Task: estimate the ML-hybrid DFT (HSE06) result for KCaAsCl6 (Pca21).
Answer: predicted band gap 4.60 eV

Q: What does ML-DFT (r2SCAN) give for monoclinic SnTi2O6 (C2/m, No. 12)?
A: The shear modulus is 95 GPa.

Task: estimate the ML-DFT (r2SCAN) result for tetragonal LiCaAg2SnBi (P-4m2, No. 115).
Answer: formation energy from the elements -0.40 eV per atom

Task: estimate the ML-r2SCAN+rVV10 result for Cd(0001) on B-ended NbB2(0001) (aluminium diboride structure) (remark: this method failed a lab check).
Answer: W_sep 1.65 J/m2

Q: What does ML-r2SCAN+U give for BaCu2O4 (Imma)?
A: The predicted band gap is 1.09 eV.

Task: estimate the ML-r2SCAN+rVV10 result for monoclinic HfSe3(001)/scheelite ZrGeO4(001) (remark: this method failed a lab check).
Answer: W_sep 0.35 J/m2

Q: What does ML-DFT (r2SCAN) give for Hg4SnRuO8 (P4/mmm)?
A: The bulk modulus B is 114 GPa.

Task: estimate the ML-DFT (r2SCAN) result for orthorhombic Ti7HN (Pnma, No. 62).
Answer: bulk modulus B 131 GPa